Estimated by a model fitted to DFT

cubic TaN(100) deposited on Ti(0001) by ML-predicted r2SCAN+rVV10 => work of separation 4 J/m²
Be(0001) on YTaO4(−111) (M′-fergusonite structure) by ML-predicted r2SCAN+rVV10 (remark: this method failed a lab check: a work of adhesion's change between two substrates) => work of separation 0.94 J/m²
Ta(110) deposited on Ru7B3(11-20) by ML-predicted r2SCAN+rVV10 => work of separation 6.28 J/m²
Hf2Ge(112) deposited on Ti3O(0001) by ML-predicted r2SCAN+rVV10 => work of separation 4.25 J/m²
tetragonal BaTiO3(100) deposited on YCrO3(001) by ML-predicted r2SCAN+rVV10 => work of separation 1.57 J/m²
R-3m Sr2NI(0001) on Cmcm CaSO4(001) by ML-predicted r2SCAN+rVV10 => work of separation 0.19 J/m²
PtP2(100) deposited on Sb2Se3(100) by ML-predicted r2SCAN+rVV10 => work of separation 0.67 J/m²
Cmcm NbB(010) on I41/amd YSi2(103) by ML-predicted r2SCAN+rVV10 => work of separation 3.86 J/m²
Zr5Si3(10-11) deposited on VH2(110) by ML-predicted r2SCAN+rVV10 => work of separation 3.2 J/m²
NbAs2(10-1) deposited on NbB2(0001) by ML-predicted r2SCAN+rVV10 => work of separation 3.4 J/m²
LaMg3(100) deposited on HfRu(100) by ML-predicted r2SCAN+rVV10 => work of separation 4.03 J/m²
Sr2NBr(0001) deposited on KBr(110) by ML-predicted r2SCAN+rVV10 => work of separation 0.47 J/m²
Nb2C(100) deposited on FeCo(110) by ML-predicted r2SCAN+rVV10 => work of separation 3.3 J/m²
Bi2Se3(0001) deposited on RbDyS2(0001) by ML-predicted r2SCAN+rVV10 => work of separation 0.28 J/m²
Ti(0001) deposited on PtSn2(111) by ML-predicted r2SCAN+rVV10 => work of separation 2.8 J/m²
Cmcm CaAg(111) on Fm-3m Ir2P(100) by ML-predicted r2SCAN+rVV10 => work of separation 3.19 J/m²
P-6m2 WC(10-10) on Pm-3m NbIr3(110) by ML-predicted r2SCAN+rVV10 => work of separation 5.36 J/m²
PrOI(001) deposited on Cu3NbSe4(100) by ML-predicted r2SCAN+rVV10 => work of separation 0.44 J/m²
AgI(110) deposited on InGaSb2(112) [zincblende (110)] by ML-predicted r2SCAN+rVV10 => work of separation 0.67 J/m²
Y2BiO2(001) deposited on Rb3AuO(100) by ML-predicted r2SCAN+rVV10 (remark: this method failed a lab check: work of separation) => work of separation 0.84 J/m²
BaSnO3(110) deposited on PtAs2(110) by ML-predicted r2SCAN+rVV10 => work of separation 1.5 J/m²
Ti2N(111) deposited on PdTe2(0001) by ML-predicted r2SCAN+rVV10 => work of separation 2.63 J/m²
Cr(100) deposited on NiSb(10-11) by ML-predicted r2SCAN+rVV10 => work of separation 3.29 J/m²
Fm-3m TaN(100) on P21/m TaSe3(10-2) by ML-predicted r2SCAN+rVV10 => work of separation 1.42 J/m²
rock salt-structured TaC(110) with a Be(0001) overlayer by ML-predicted r2SCAN+rVV10 (remark: this method has passed no lab check, and failed one on pairs that react) => work of separation 3.96 J/m²
Ti-terminated orthorhombic perovskite-structured CaTiO3(010) with a Pb(111) overlayer by ML-predicted r2SCAN+rVV10 (remark: this method failed a lab check: a work of adhesion's change between two substrates) => work of separation 0.5 J/m²
Nb2GaC(0001) deposited on BaCu2Se2(100) by ML-predicted r2SCAN+rVV10 (remark: this method failed a lab check: work of separation) => work of separation 3.22 J/m²
CuSe2(010) deposited on ZnP2(001) by ML-predicted r2SCAN+rVV10 (remark: this method failed a lab check: work of separation) => work of separation 0.76 J/m²
Pnma Bi2S3(100) on F-43m AgI(110) by ML-predicted r2SCAN+rVV10 => work of separation 0.28 J/m²
YSF(10-10) deposited on NdS2(100) by ML-predicted r2SCAN+rVV10 => work of separation 0.75 J/m²
Al(100) deposited on Ca3PN(110) by ML-predicted r2SCAN+rVV10 (remark: this method failed a lab check: work of separation) => work of separation 1.1 J/m²
NbIr(110) deposited on InSb(110) by ML-predicted r2SCAN+rVV10 (remark: this method failed a lab check: work of separation) => work of separation 2.31 J/m²